orthorhombic GeS(001) deposited on rhombohedral SrCN2(01-12); ML-r2SCAN+rVV10; shortest interatomic distance across the interface 2.12 Å
tetragonal YVO4(110) deposited on tetragonal Bi2MgO6(100), lattice match 2; ML-r2SCAN+rVV10; shortest interatomic distance across the interface 2.06 Å